Estimated by a model fitted to DFT

Calculations on Al on Hf's site next to P on Hf's site in monoclinic HfO2 (P21/c) with ML-HSE (remark: shallow levels aren't counted) yield a (0/2-) level relative to the valence band maximum of 4.3 eV.
Calculations on C_Si–Ag_Si in elemental silicon (Si) with estimated HSE (remark: shallow levels aren't counted) yield a (+/0) level relative to the valence band maximum of 0.11 eV.
Calculations on Ta_Al–Cu_Al in α-aluminium oxide (R-3c) with surrogate HSE (remark: shallow levels aren't counted) yield a (3-/4-) level relative to the valence band maximum of 8.06 eV.
With ML-HSE, we obtain for Y_Al–Ag_Al in aluminium nitride (AlN) (remark: shallow levels aren't counted) a (0/-) level relative to the valence band maximum of 1.24 eV.
With ML-estimated HSE, we obtain for Na_i–O_C in β-carborundum (remark: shallow levels aren't counted) a (2+/+) level relative to the valence band maximum of 1.21 eV.